To the reader: each result here is what a machine-learned model estimates the named functional would give, not a calculation or measurement. Some random noise has been added.

Within surrogate r2SCAN+rVV10, the interfacial work of separation (both surfaces relaxed, impurity retained by the one that binds it more strongly) for the Au(001)/aluminium diboride-structured ScB2(10-11) junction incorporating 2.9 O atoms per square nanometre (remark: this method has passed no lab check, and failed one on pairs that react) comes to 1.60 J/m2.
What does surrogate r2SCAN+rVV10 give for the relaxed work of separation (impurity left on the energetically preferred surface) of matlockite-structured LaOBr(001) coated with Ni(111), with Cl at a dose of 5.8e14 cm^-2 at the boundary (remark: this method failed a lab check: a work of adhesion's change between two substrates)? 0.3 J/m2.
For Ag(001) on C40-structured TaSi2(0001) with 3.0 atoms/nm² of Cl between them (remark: not checked against measurements), the surrogate DFT-r2SCAN relaxed separation energy per unit area is 0.5 J/m2.
For one Fe atom in an interstitial position at the boundary between Si(100) and a film of ZrAg (relaxed from COD 1509569) (remark: an idealized interface), surrogate DFT-r2SCAN gives the segregation energy (energy change on moving the dopant from inside the semiconductor to its most stable interface site) as -3.1 eV.
For the best-site segregation energy (interface minus semiconductor interior) of an extra Pd atom between lattice sites in the interfacial region of MoN/Si(100) (remark: an idealized interface), surrogate DFT-r2SCAN yields -1.4 eV.
We consider N on Ge's site next to Ni on Ge's site in diamond-cubic Ge (Fd-3m), for which the surrogate DFT-HSE06 pairing energy for neutral defects (positive = bound) is 1.9 eV.
The surrogate DFT-HSE06 functional places the binding energy (positive if bound) for neutral defects for a Na-for-Si substitution neighboring a La-for-Si substitution in zincblende SiGe (F4̄3m, ordered alloy phase) at 2.0 eV.
For Re(0001) on wurtzite-structured AlN(11-20) with an amount of S equivalent to 1/4 ML between them (remark: this method failed its lab check), the surrogate r2SCAN+rVV10 work of separation is about 0.8 J/m2.
Surrogate DFT-HSE06 predicts the Eb for neutral pair from neutral constituents (positive means attraction) for Mg on Ge's site next to interstitial C in zinc-blende SiGe (F-43m, an ordered alloy) to be 2.6 eV.
With exchange and correlation described by surrogate DFT-r2SCAN, the solute segregation energy (energy with the dopant at its preferred interface site less that with it in the semiconductor) for one Zn atom in an interstitial position at the interface of Cr3Si (A15) on Si(110) (remark: an idealized interface) is -1.93 eV.
Property: Eb (positive means attraction) for neutral defects; system: B on Si's site next to interstitial S in zinc-blende SiGe (F-43m, an ordered alloy); surrogate DFT-HSE06 value: 0.61 eV.
